Estimated by a model fitted to DFT

Formula; Space group; System; Method; Result
HfO2; Pca21; yttrium hopping via vacancies, polar orthorhombic, on Hf's site, paired with a vacancy of Hf, charge -5; estimated r2SCAN; migration energy 2.86 eV
WC-type TaN; -; vacancy-assisted Sb on N sites (with V_N); ML-r2SCAN; diffusion barrier 5.31 eV
YF3; Pnma; interstitially diffusing Zr with charge +4, orthorhombic; ML-r2SCAN; kinetic barrier to long-range diffusion 2.29 eV
rutile GeO2; -; -1 state of interstitial B; ML-estimated r2SCAN; long-range migration barrier 1.61 eV
Y2O3; Ia-3; As migration by the vacancy mechanism, bixbyite, on O's site, paired with a vacancy of O, charge +3; estimated r2SCAN; long-range migration barrier 1.97 eV
LaAlO3; R-3c; migration of interstitial N, rhombohedral, charge -3; ML-predicted r2SCAN; activation energy for migration 1.76 eV
Al2O3; R-3c; Na on Al moving with a neighbouring V_Al, q = -5, corundum; ML-estimated HSE06; migration energy 2.42 eV
zinc-blende BAs; -; Pd_i in charge state 0; ML-predicted r2SCAN; rate-limiting migration barrier 1.09 eV
LiTaO3; R3c; manganese migration by the interstitial mechanism, rhombohedral, charge +1; ML-HSE06; migration barrier 1.2 eV
Si2N2O; Cmc21; interstitially diffusing Al in charge state 0, orthorhombic; ML-estimated HSE06; energy barrier for diffusion (excluding formation) 0.7 eV
cuprite Cu2O; -; Ge interstitial carrying total charge 0; ML-predicted HSE06; migration barrier 0.57 eV
BeO; P63mc; La_Be–V_Be complex, q = -1, wurtzite; estimated HSE06; migration energy 2.71 eV
Ge; Fd-3m; C atom at an interstitial site with charge -2, diamond-cubic; surrogate r2SCAN; kinetic barrier to long-range diffusion 0.61 eV
SiC; F-43m; Lu_Si with a neighbouring V_Si, q = +3, 3C; ML-predicted HSE06; migration enthalpy 5.4 eV
bixbyite Sc2O3; -; interstitial Co atoms in charge state 0; surrogate HSE06; migration barrier 0.74 eV
SnO2; P42/mnm; As_O–V_O pair carrying total charge +1, rutile; surrogate HSE06; rate-limiting migration barrier 2.52 eV
SnO; -; interstitially diffusing Br carrying total charge +1, tetragonal; ML-predicted r2SCAN; activation energy for migration 0.8 eV
Mo; Im-3m; I on Mo moving with a neighbouring V_Mo, bcc; estimated r2SCAN; migration barrier 1.67 eV
zinc-blende ZnTe; -; interstitial Cu in the +2 charge state; estimated HSE06; migration barrier 0.37 eV
tetragonal SrTiO3; -; mobile interstitial F, q = -1; ML-predicted HSE06; activation energy for migration 0.98 eV
ZnO; P63mc; Si_Zn with a neighbouring V_Zn carrying total charge -2, wurtzite; ML-predicted r2SCAN; migration barrier 2.11 eV
GaAs; F-43m; Fe migration by the vacancy mechanism, zinc-blende, on Ga's site, paired with a vacancy of Ga, charge -3; ML-estimated r2SCAN; long-range migration barrier 1.91 eV
ZnSe; F-43m; Ru migration by the interstitial mechanism, zinc-blende, charge 0; ML-r2SCAN; energy barrier for diffusion (excluding formation) 0.89 eV
zinc-blende GaP; -; Sr interstitial in the +2 charge state; estimated HSE06; diffusion barrier 1.53 eV